At the ML-r²SCAN level, rhombohedral YTiNb$_{2}$C$_{3}$Ge (space group #160) shows a B$_{0}$ of 195 GPa.
According to an ML model of a learned potential, amorphous La54Al23Si13Sc10 oxide has a density of 4.97 g/cm^3.
At the ML-r²SCAN level, orthorhombic MnNiAgPd$_{6}$ (space group #69) shows an intraband plasma frequency of 4.96 eV.
At the ML-r²SCAN+rVV10 level, orthorhombic LaAsTe(001)/NaCl-type TbN(100) (remark: this method failed a lab check) shows a work of separation W$_{sep}$ of 0.91 J m⁻².